Estimates only: a machine-learned model predicted what each named method would give, and no value below is a calculation or measurement. Some random noise has been added.

The ML-estimated HSE06 result for the defect-defect binding energy of the first-neighbour pair formed by Ba substituting for W and a single Zr adatom in monolayer WSe2 (remark: all defects neutral) is 1.9 eV.
For the defect-pair binding energy (all species neutral, positive for attraction) for a complex of S at a site normally held by O and a vacancy left by a missing O atom at nearest-neighbour separation in hexagonal La2O3, the ML-estimated HSE06 value is about -0.1 eV.
Note that the ML-estimated r2SCAN segregation energy (energy change on moving the dopant from inside the semiconductor to its most stable interface site) for Pb (fcc) on Ge(001) with a single Se atom replacing Ge at the interface (remark: an idealized interface) is -2.97 eV.
Note on a single B interstitial at an interface site in the YSi (CrB type)/SiGe(110) stack (remark: an idealized interface): best-site segregation energy (interface minus semiconductor interior) with ML-estimated r2SCAN is about -1.5 eV.
What does ML-estimated r2SCAN give for the interfacial segregation energy (energy at the preferred interface site, taking the semiconductor interior as zero) of an interface between Ag (fcc) and Ge(111) containing a single vanadium interstitial (remark: an idealized interface)? -1.9 eV.
The relaxed work of separation obtained with ML-estimated r2SCAN+rVV10 for the Mo(110)/BaO-ended BaTiO3(001) (cubic perovskite structure) interface with Mg at a coverage of 0.56 ML (remark: this method failed a lab check: a work of adhesion's change between two substrates) is 1.01 J/m².
We report the ML-estimated HSE06 neutral-interstitial binding energy for the complex formed when the Co interstitial joins a dopant-vacancy complex of composition Si3V in Ge (Fd-3m) as about 4.7 eV.
The ML-estimated HSE06 functional places the incremental binding energy (separate cluster and interstitial minus the combined complex, all neutral) for the complex formed when a single vanadium interstitial joins a vacancy whose nearest neighbours include two P in silicon at 3.0 eV.
Within ML-estimated r2SCAN, the segregation energy for one N atom in place of a host Si atom at the interface between GdSi and SiGe(001) (remark: an idealized interface) comes to -5.9 eV.
If you need the film-substrate work of separation (including relaxation, with the impurity remaining on the surface where it is more stable) for Ag(001) deposited over B at a dose of 9.5e14 cm^-2 on tetragonal zirconia-type ZrO2(101) (remark: not checked against measurements), ML-estimated r2SCAN gives about 0.98 J/m2.
ML-estimated r2SCAN puts the segregation energy (negative when the best interface site is more stable than a site inside the semiconductor) for an interface between Sc2Pt (relaxed from COD 2106085) and Si(110) containing a substitutional Se atom (remark: an idealized interface) at -2.1 eV.
Turning to Ti-ended PbTiO3(100) (tetragonal perovskite structure) covered first with a sheet density of 1.2e15 Si atoms per cm² and then with Co(0001) (remark: this method failed a lab check: a work of adhesion's change between two substrates), the ML-estimated r2SCAN+rVV10 relaxed separation energy per unit area amounts to 0.73 J/m².
For the pairwise binding energy for a complex of one Ti atom in place of a host Te atom and a single Ge atom replacing Te at nearest-neighbour separation in monolayer MoTe2 (remark: all defects neutral), the ML-estimated HSE06 value is about 0.9 eV.
The ML-estimated r2SCAN+rVV10 result for the relaxed separation work (lower of the values for leaving the impurity on the film or on the substrate) of C49-type TiSi2(001) covered first with F at a dose of 2.1e14 cm^-2 and then with Sn(100) (remark: this method has passed no lab check, and failed one on pairs that react) is 1.1 J/m².
